cubic PdMn (space group #221) by ML-r2SCAN, quasi-harmonic to first order => mean linear thermal expansion coefficient at 300 K from r2SCAN 12.1 ×10⁻⁶ K⁻¹
triclinic Ba2Mn3Ge3PbO12 (space group #2), T/K = 300 by ML-r2SCAN+U => phonon thermal conductivity of the isotopically pure crystal 1.33 W m-1 K-1
CrPO4 (space group Pnma), (010) surface by ML-r2SCAN+U => valence band maximum below the vacuum level 7.32 eV
trigonal copper indium phosphorus selenide(2-1-12) surface (space group #163) by ML-r2SCAN+rVV10 => valence band maximum below the vacuum level 5.38 eV
orthorhombic SnAg2GeO4 (space group #31), As_{Sn} defect by ML-DD-RSH-CAM (remark: further charges may be stable) => acceptor level (0/-1) above E_v 2.56 eV
ZrAl3(001) (I4/mmm)/NaBr(110) (Fm-3m) interface by ML-r2SCAN+rVV10 with HSE06 band edges (remark: this method failed a lab check) => n-type SBH 1.40 eV
rhombohedral Be2BaK2H8 (space group #166) by ML-DFT-r2SCAN => formation energy per atom -0.41 eV atom⁻¹
R-3m Y2C(0001) on F-43m GaAs(110), fit 4 by ML-r2SCAN+rVV10 with HSE06 band edges (remark: this method failed a lab check) => n-type SBH 0.56 eV